Values estimated by a neural network for possibly hypothetical materials (not simulated directly)

When a bilayer of La2I5 is calculated with ML-r²SCAN+rVV10 (remark: this method failed a lab check), the W_sep is 0.222 J/m2.
We ran ML-r²SCAN+rVV10 on the (001) face of Mo5O14Br2 (P21) and found that its E_vac − E_VBM is 7.70 eV.
When Mg(OH)Cl (P63mc) is calculated with ML-HSE06+D3, the estimated band-gap energy is 6.53 eV.
When amorphous Sb70Al23Ti7 oxynitride with 38% N is calculated with ML-r²SCAN (remark: a learned potential made the glass), the per-atom formation energy is -1.43 eV per atom.
When FeBiP4Cl7O7 (Cmc21) is calculated with ML-HSE, the ε∞ is 2.86.
When Rb4InRh2I9Br6 (I4122) is calculated with ML-HSE, the estimated band-gap energy is 1.44 eV.
When TmPd2Si (Pnma) is calculated with ML-r²SCAN, the modulus of rigidity is 56 GPa.
When an I-42m Cu2CdGeSe4 (001)/P63/mmc MoTe2 (0001) junction is calculated with ML-r²SCAN+rVV10 with HSE06 band edges, the valence band offset ΔEv (positive if lower in the substrate) is 0.28 eV.